Output of a DFT surrogate for possibly hypothetical materials (not first-principles results).

We ran ML-r²SCAN on Ca3Li [Pnma] and found that its bare plasma frequency ωpl is 2.86 eV.

We ran ML-r²SCAN on Sr2LaAu3 [Cmmm] and found that its bare plasma frequency ωpl is 4.50 eV.